Machine-learning estimates, not calculations

formula; space group; case; theory; migration barrier [eV]
zinc-blende indium phosphide; -; Au hopping between interstitial positions, singly negative; ML-estimated DFT (r2SCAN); 0.77
AlAs; F-43m; Lu migration by the interstitial mechanism, zinc-blende, charge +3; ML-predicted DFT (r2SCAN); 1.67
SiC; P63mc; Sn migration by the vacancy mechanism, 4H, on C's site, paired with a vacancy of C, charge 0; ML-hybrid DFT (HSE06); 5.79
ZnSe; F-43m; Be migration by the interstitial mechanism, zinc-blende, charge +2; estimated DFT (r2SCAN); 0.69
corundum alumina; -; Fe hopping between interstitial positions, net charge 0; ML-hybrid DFT (HSE06); 1.99
monoclinic zirconia; -; migration of the Cd_Zr–V_Zr pair, net charge -6; ML-predicted DFT (r2SCAN); 2.16
fluorite-type nickel disilicide; -; migration of the Cd_Ni–V_Ni pair; ML-DFT (r2SCAN); 3.54
hexagonal lanthanum oxide; -; migration of the As_O–V_O pair, singly negative; surrogate DFT (r2SCAN); 2.87
orthorhombic nickel monosilicide; -; migration of the Ge_Ni–V_Ni pair; ML-DFT (r2SCAN); 2.38
Sc2O3; Ia-3; W migration by the interstitial mechanism, bixbyite, charge +2; ML-predicted DFT (r2SCAN); 2.32
polar orthorhombic hafnium oxide; -; Au hopping between interstitial positions, singly positive; estimated DFT (r2SCAN); 1.21
wurtzite aluminum nitride; -; Bi hopping between interstitial positions, singly negative; ML-estimated DFT (r2SCAN); 1.04
Si3N4; P63/m; In migration by the interstitial mechanism, β-phase, charge +3; surrogate hybrid DFT (HSE06); 0.18
bixbyite indium oxide; -; migration of the P_O–V_O pair, triply positive; estimated DFT (r2SCAN); 1.99
rhombohedral yttrium oxyfluoride; -; Ta hopping between interstitial positions, doubly positive; ML-predicted DFT (r2SCAN); 1.73
rutile germanium dioxide; -; Be hopping between interstitial positions, doubly positive; ML-DFT (r2SCAN); 0.63